These calculated values have been blurred a little, so none is exact

At the approximate HSE06 level, a complex of B at a Si site and a Si atom occupying a Hf site in hafnon, HfSiO4 shows a 0/-1 level below the conduction band minimum of 5.17 eV. At the approximate HSE06 level, Mo on the W site paired with N replacing a S atom in tungstenite (WS2) (space group P63/mmc) shows a pair binding energy for a Fermi level at the conduction band's bottom of -0.37 eV. At the approximate r2SCAN level, Te migration by the vacancy mechanism in SiC (space group F-43m) (3C, on Si's site, paired with a vacancy of Si, charge +1, unpaired electrons: 1) shows a kinetic barrier to long-range diffusion (in all three dimensions) of 5.47 eV. At the approximate HSE06 level, Ca in place of one In atom in bixbyite In2O3 (remark: the host may rearrange around Ca_In(+1)) shows a charge transition level (+1/0) below the conduction band minimum of 2.17 eV. At the approximate HSE06 level, a nearest-neighbor pair of interstitial Cu and a Lu atom occupying a Hf site in monoclinic HfO2 shows a binding energy (positive if they attract) (Lu_Hf(-1) + Cu_i(+1) → Lu_Hf–Cu_i(0)) of 0.24 eV. According to approximate HSE06, the nearest-neighbour pair of P on the Ge sublattice and one Ga atom in place of a host Si atom in zinc-blende SiGe (space group F-43m) (an ordered alloy) has a Fermi-level-dependent binding energy at the conduction band's bottom of 0.63 eV. At the approximate HSE06 level, a vacancy on the Si sublattice as a nearest neighbour of Se at a site normally held by Si in silicon shows an association energy for Se_Si(+1) + v_Si(0) → Se_Si–v_Si(+1) of 2.44 eV. According to approximate HSE06, diffusing Pt interstitials in charge state +2 in YOF (space group R-3m) (rhombohedral) (remark: In r2SCAN the search met a form with two or more host atoms on other elements' sites, 2.5 eV under the path's top; The r2SCAN search in 96 sites also met a path whose top is at only about 2.0 eV) has a migration enthalpy (within the (0 0 1) plane) of 2.9 eV.